Q: What does ML-hybrid DFT (HSE06) give for a (10-10) slab of trigonal Ba$_2$SrTi$_2$O$_7$ [No. 159] (from the bulk band edges)?
A: The valence band maximum below the vacuum level is 5.28 eV.

Task: estimate the ML-r2SCAN+rVV10 result for a (10-13) slab of trigonal SrMn$_2$As$_2$ [No. 164] (from the bulk band edges).
Answer: valence band maximum below the vacuum level 3.70 eV

Task: estimate the ML-r2SCAN+rVV10 result for a (11-20) slab of rhombohedral GaAlAs$_2$ [No. 160] (from the bulk band edges).
Answer: valence band maximum below the vacuum level 5.34 eV

Q: What does ML-hybrid DFT (HSE06) give for the (100) surface of SrZnF4 [Cmc21] (from the bulk band edges)?
A: The valence band maximum below the vacuum level is 8.02 eV.

Q: What does ML-r2SCAN+U give for a (110) slab of tetragonal Sr$_3$CaF$_8$ [No. 122] (from the bulk band edges)?
A: The valence band maximum below the vacuum level is 7.69 eV.

Q: What does ML-hybrid DFT (HSE06) give for a (010) slab of triclinic NaSm$_2$OsO$_6$ [No. 2] (from the bulk band edges) (remark: 4f levels left out)?
A: The valence band maximum below the vacuum level is 5.43 eV.

Q: What does ML-r2SCAN+rVV10 give for the (31-1) surface of UH8C14O6 [C2/m] (from the bulk band edges)?
A: The valence band maximum below the vacuum level is 6.68 eV.

Task: estimate the ML-DFT (r2SCAN) result for a (111) slab of triclinic Cu$_5$O$_2$(AsO$_4$)$_2$ [No. 2] (from the bulk band edges).
Answer: valence band maximum below the vacuum level 6.52 eV

Q: What does ML-r2SCAN+U give for a (100) slab of triclinic CaV$_4$O$_{10}$·4H$_2$O [No. 2] (from the bulk band edges)?
A: The valence band maximum below the vacuum level is 6.12 eV.

Task: estimate the ML-hybrid DFT (HSE06) result for a (110) slab of tetragonal Zn$_2$TeSe [No. 122] (from the bulk band edges).
Answer: valence band maximum below the vacuum level 5.89 eV

Task: estimate the ML-DFT (r2SCAN) result for a (100) slab of sillenite-type Bi$_{12}$GeO$_{20}$ (from the bulk band edges).
Answer: valence band maximum below the vacuum level 5.50 eV

Q: What does ML-r2SCAN+rVV10 give for the (110) surface of Li3GdP2 [P-3m1] (from the bulk band edges)?
A: The valence band maximum below the vacuum level is 3.85 eV.

Q: What does ML-r2SCAN+rVV10 give for a (11-20) slab of rhombohedral Zn$_4$TeSe$_3$ [No. 160] (from the bulk band edges)?
A: The valence band maximum below the vacuum level is 5.17 eV.

Task: estimate the ML-hybrid DFT (HSE06) result for a (011) slab of orthorhombic PbFeP$_2$O$_7$ [No. 38] (from the bulk band edges).
Answer: valence band maximum below the vacuum level 6.36 eV

Task: estimate the ML-DFT (r2SCAN) result for a (100) slab of monoclinic C$_{15}$H$_{21}$NO$_3$ [No. 4] (from the bulk band edges).
Answer: valence band maximum below the vacuum level 5.21 eV

Q: What does ML-DFT (r2SCAN) give for a (10-14) slab of cristobalite-He II (HeSiO$_2$) (from the bulk band edges)?
A: The valence band maximum below the vacuum level is 8.40 eV.